Approximate values from a learned model for materials that may not exist.

ML-HSE run on Fe2Te2O7 [C2/m] finished: static dielectric constant = 15.4
ML-r2SCAN and r2SCAN+rVV10 run on Ca3TaAs3O [Pnma, no. 62] finished: static dielectric constant = 12.4